Properties predicted by machine learning for real and hypothetical materials (not first-principles results).

Task: estimate the ML-r2SCAN+rVV10 result for C5H7N3O3 (space group P21/c, monoclinic).
Answer: bulk modulus K 17.0 GPa

Q: What does ML-PBEsol+U give for As2K2MnO7 (space group P-421m, tetragonal)?
A: The low-frequency dielectric constant is 7.6.

Q: What does ML-r2SCAN+rVV10 give for the Os(0001)/fluorite-structured NiSi2(111) interface (remark: this method failed a lab check)?
A: The separation work is 3.90 J/m².

Q: What does ML-r2SCAN give for ordered Hg0.5Zn0.5S (space group Pmc21, orthorhombic)?
A: The low-frequency dielectric constant is 13.4.

Q: What does ML-r2SCAN+rVV10 give for double-layer As2O3 (remark: this method failed a lab check)?
A: The work of adhesion (Wad) is 0.285 J/m².

Q: What does ML-r2SCAN+rVV10 give for Co2Cs2K4O5 (space group P42/mnm, tetragonal)?
A: The hole effective mass mh* is 29.7 m0.

Task: estimate the ML-HSE06 result for a silver-on-sodium antisite defect (AgNa) in Ag3As2Na3 (space group C2/m, monoclinic) (remark: further charges may be stable).
Answer: E(0/+1) - E_VBM 0.01 eV

Task: estimate the ML-r2SCAN with HSE06 band edges result for O vacancy in ZnSnO3 (space group R-3) (remark: further charges may be stable).
Answer: acceptor ionization energy (-1/0) 3.69 eV

Task: estimate the ML-r2SCAN result for C3Nb2V (space group Immm, orthorhombic).
Answer: resistivity ρ at 300 K 35.0 μΩ·cm

Task: estimate the ML-HSE06, on the structure from r2SCAN+U result for HgNi2O4 (space group I41/a, tetragonal).
Answer: ε∞ (HSE06) 7.57

Task: estimate the ML-r2SCAN result for CsKCu2TeS (space group Pmmn).
Answer: κL (avg., isotopically pure, 300 K, r2SCAN-BTE) 0.64 W/(m·K)

Task: estimate the ML-r2SCAN result for the (01-13) face of Ba3O9Ti2Zr (space group P-3m1, trigonal).
Answer: ionization energy 5.96 eV

Q: What does ML-r2SCAN+rVV10 with HSE06 band edges give for the α-Pt2Si(101)/cubic SrTiO3(100) interface (remark: this method failed a lab check)?
A: The Schottky barrier to the conduction band is 0.60 eV.

Task: estimate the ML-r2SCAN result for non-crystalline BTiCaLaOx (B:Ti:Ca:La = 61:20:11:8) (remark: a learned potential made the glass).
Answer: static relative permittivity 9.9

Q: What does ML-r2SCAN give for a dilute Mg impurity in omega-phase titanium?
A: The solution enthalpy referenced to the pure solute element is 0.72 eV.

Task: estimate the ML-r2SCAN result for N2O4Sc5 (space group Cmcm, orthorhombic).
Answer: predicted band gap 0.00 eV

Task: estimate the ML-r2SCAN+rVV10 result for non-crystalline Ge–S (71 at.% Ge and 29 at.% S) (remark: a learned potential made the glass).
Answer: formation energy per atom (E_form) 0.01 eV/atom

Q: What does ML-r2SCAN give for a dilute B impurity in bcc tantalum?
A: The solution enthalpy referenced to the pure solute element is 0.03 eV.

Task: estimate the ML-r2SCAN result for the (110) surface of Ce3Y13Hf3Ni12B6 (space group P4/m).
Answer: work function 2.96 eV

Task: estimate the ML-PBEsol result for Ag2InLa8 (space group R3, rhombohedral).
Answer: resistivity ρ at 300 K 228 μΩ·cm

Q: What does ML-HSE06 give for As2La4NdO6P2Ru4 (space group I4mm, tetragonal) (remark: 4f levels left out)?
A: The predicted band gap is 0.00 eV.

Task: estimate the ML-r2SCAN result for ordered Zr0.75Ti0.25In2 (space group P1, triclinic).
Answer: ħω_p 2.82 eV

Task: estimate the ML-r2SCAN result for F in the Cu matrix (T = 450 K).
Answer: segregation free energy at grain boundaries (ΔF_seg) -0.99 eV

Q: What does ML-r2SCAN+rVV10 give for Ru(0001) on Zr-ended Zr2SnC(0001) (211 MAX structure) (remark: this method failed a lab check)?
A: The separation work is 5.10 J/m².

Task: estimate the ML-r2SCAN+rVV10 with HSE06 band edges result for the fcc Pt(111)/orthorhombic ScAlN2(100) [wurtzite (11-20)] interface (remark: this method failed a lab check).
Answer: Schottky barrier to the conduction band 2.58 eV

Q: What does an ML model of a dielectric-dependent hybrid+SOC give for the Sr0.5Pb0.5HfO3/KTaO3 heterojunction, (001) orientation, at the in-plane lattice constant of Sr0.5Pb0.5SnO3 (remark: this method failed a lab check)?
A: The barrier height for electrons going from Sr0.5Pb0.5HfO3 to KTaO3 is -1.36 eV.

Q: What does ML-HSE06 give for the (101) face of I4KOTa (space group C2, monoclinic) (from the bulk band edges)?
A: The ionization energy is 6.43 eV.

Task: estimate the ML-HSE06 result for a calcium-on-hafnium antisite defect (CaHf) in Ca6Hf2O25Ta6 (space group I-43d, cubic) (remark: further charges may be stable).
Answer: acceptor ionization energy (-1/0) 0.89 eV

Task: estimate the ML-r2SCAN+U+rVV10 result for Cl5Cs2Zn (space group P4/mmm, tetragonal).
Answer: formation energy per atom -1.67 eV/atom

Q: What does ML-r2SCAN+rVV10 with HSE06 band edges give for P-3m1 La2O2Se(0001) on Pnma SrCO3(101)?
A: The barrier height for holes going from La2O2Se to SrCO3 is 2.47 eV.

Q: What does ML-r2SCAN give for Sc6RuGa (space group Fmmm)?
A: The ħω_p is 2.03 eV.

Q: What does ML-r2SCAN+rVV10 give for a dilute Cu impurity in antimony (Sb) (space group R-3m, rhombohedral)?
A: The solution enthalpy referenced to the pure solute element is 1.14 eV.